* Ho2Ca6N in Fm-3m, No. 225: ML-r2SCAN elastic anisotropy index Aᵁ 3.2